Estimated by a model fitted to DFT

ML-predicted r2SCAN meta-GGA gives the sulfur–vacancy pair moving on the carbon sublattice in 4H-SiC (2- charge state) a migration barrier of 4.04 eV. ML-predicted HSE06 hybrid DFT predicts that a silicon-on-oxygen antisite paired with an arsenic dopant on a silicon site (Si_O–As_Si) in quartz (SiO2) [P3221, trigonal] has a binding energy (positive if they attract) (between neutral defects) of 3.86 eV.